This document contains no calculations or measurements, only machine-learned estimates of what each named method would give. Some random noise has been added.

We report the ML-r2SCAN meta-GGA segregation energy (minimum dopant energy over interface sites minus its energy within the semiconductor) for substitutional Te at the interface of Ge(110) with an overlayer of ZrGe₂ (C49) (remark: an idealized interface) as about -2.4 eV.
Here the segregation energy (final minus initial energy as the dopant leaves the semiconductor interior for the best interface site) for NiSi₂ on Ge(001) with C on the Ge sublattice at the interface (remark: an idealized interface) is given by ML-r2SCAN meta-GGA as about 0.1 eV.
System: a single As atom replacing Si at the interface of amorphous Ti₀.₈B₀.₂O₁.₆₃N₀.₁₈ on SiGe(001) (remark: an idealized interface; a learned potential made the glass); functional: ML-r2SCAN meta-GGA; segregation energy (energy change on moving the dopant from inside the semiconductor to its most stable interface site): -0.25 eV.
For the segregation energy of B at an interstitial site placed at the amorphous HfSiO₄-on-Si(001) interface (remark: an idealized interface; a learned potential made the glass), ML-r2SCAN meta-GGA yields -1.1 eV.
ML-r2SCAN meta-GGA puts the segregation energy per atom (most stable interface position minus a position inside the semiconductor) for the C interstitial sitting between the Mo₃Ge film and the Si(111) surface (remark: an idealized interface) at -1.64 eV.
For the segregation energy (minimum dopant energy over interface sites minus its energy within the semiconductor) of substitutional Ga at the junction of Sr₅Si₃ and SiGe(001) (remark: an idealized interface), ML-r2SCAN meta-GGA yields -0.50 eV.
In the case of the Cl_i defect at an interface site in the Ir₂Si/Ge(001) stack (remark: an idealized interface), the dopant segregation energy (best interface site relative to the semiconductor interior, negative if the interface is preferred) from ML-r2SCAN meta-GGA is about -1.6 eV.
[ML-r2SCAN meta-GGA] The dopant segregation energy (best interface site relative to the semiconductor interior, negative if the interface is preferred) for a single Te atom replacing Si at the plane of contact between Ti (hcp) and Si(001) (remark: an idealized interface) is -1.8 eV.
Applied to interstitial F sitting between the Rh₂Si film and the Si(111) surface (remark: an idealized interface), ML-r2SCAN meta-GGA gives the segregation energy (final minus initial energy as the dopant leaves the semiconductor interior for the best interface site) as -1.2 eV.
